Machine-learning estimates, not calculations

At the estimated r2SCAN+rVV10 level, Pm-3m HoHg(110) on P42/mnm MoO2(100) shows a work of separation of 2.49 J/m2.
At the estimated r2SCAN+rVV10 level, tetragonal CdAs2 (110) with a body-centered tetragonal In (110) overlayer (remark: this method failed a lab check: work of separation) shows a work of separation of 0.94 J/m2.
At the estimated r2SCAN+rVV10 level, CsCl-type ThTe (110) with a cubic Sc3InN (110) overlayer shows a work of separation of 1.4 J/m2.
At the estimated r2SCAN+rVV10 level, CsCl-type SmRh (110) with a fluorite-type NiSi2 (111) overlayer shows a work of separation of 2.9 J/m2.
According to estimated r2SCAN+rVV10, cubic InP (110) with a tetragonal YB4 (001) overlayer (remark: this method failed a lab check: work of separation) has a work of separation of 1.88 J/m2.
According to estimated r2SCAN+rVV10, cubic YN (100) with a tetragonal Si3Ge (110) [diamond structure (100)] overlayer has a work of separation of 1.87 J/m2.
According to estimated r2SCAN+rVV10, tetragonal Ba3SiO5 (001) with a fcc Co (110) overlayer (remark: this method failed a lab check: work of separation) has a work of separation of 1.32 J/m2.
At the estimated r2SCAN+rVV10 level, cubic ZnAl2O4 (100) with a TaN (10-10) (P-6m2) overlayer (remark: this method failed a lab check: work of separation) shows a work of separation of 1.65 J/m2.
At the estimated r2SCAN+rVV10 level, cubic CdF2 (111) with a β-Ta2N (0001) overlayer (remark: this method failed a lab check: work of separation) shows a work of separation of 2.43 J/m2.
According to estimated r2SCAN+rVV10, fcc Ag (111) with a hexagonal AlB2 (10-11) overlayer has a work of separation of 1.78 J/m2.
At the estimated r2SCAN+rVV10 level, cubic GaP (100) with a scheelite CaWO4 (001) overlayer shows a work of separation of 0.79 J/m2.
According to estimated r2SCAN+rVV10, rhombohedral Sb2Te3 (0001) with a hexagonal Pt2B (0001) overlayer (remark: this method failed a lab check: work of separation) has a work of separation of 1.18 J/m2.
According to estimated r2SCAN+rVV10, trigonal Li2ZrF6 (10-10) with a fcc Al (111) overlayer (remark: this method failed a lab check: work of separation) has a work of separation of 0.18 J/m2.
According to estimated r2SCAN+rVV10, rhombohedral Bi (0001) with a β-WP2 (021) overlayer has a work of separation of 0.7 J/m2.
At the estimated r2SCAN+rVV10 level, the interface between V (110) and MgTiO3 (10−14) (ilmenite structure) (remark: this method failed a lab check: a work of adhesion's change between two substrates) shows a work of separation of 2.21 J/m2.
According to estimated r2SCAN+rVV10, tetragonal HfO2 (100) with a cubic TiRu (100) overlayer (remark: this method failed a lab check: work of separation) has a work of separation of 2.18 J/m2.
According to estimated r2SCAN+rVV10, cubic GaAs (110) with a rhombohedral NaTlO2 (10-14) overlayer has a work of separation of 0.49 J/m2.
According to estimated r2SCAN+rVV10, cubic KCl (110) with a pyrite-type PdSb2 (110) overlayer (remark: this method failed a lab check: work of separation) has a work of separation of 0.47 J/m2.
According to estimated r2SCAN+rVV10, rhombohedral RbSmO2 (0001) with a cubic LiZn (100) overlayer (remark: this method failed a lab check: work of separation) has a work of separation of 0.33 J/m2.
According to estimated r2SCAN+rVV10, P63/mmc Er(10-10) on P63/mmc Tm(10-10) has a work of separation of 2.48 J/m2.
According to estimated r2SCAN+rVV10, cubic Lu2O3 (110) with an α-V2C (110) overlayer (remark: this method failed a lab check: work of separation) has a work of separation of 2.88 J/m2.
According to estimated r2SCAN+rVV10, Nb(110) on CaWO4(001) (scheelite structure) (remark: this method failed a lab check: a work of adhesion's change between two substrates) has a work of separation of 1.61 J/m2.
According to estimated r2SCAN+rVV10, cubic CeO2 (111) with an orthorhombic Y4C5 (110) overlayer (remark: this method failed a lab check: work of separation) has a work of separation of 2.41 J/m2.
At the estimated r2SCAN+rVV10 level, rhombohedral Fe2O3 (01-12) with a hexagonal Ru (10-10) overlayer (remark: this method failed a lab check: work of separation) shows a work of separation of 2.05 J/m2.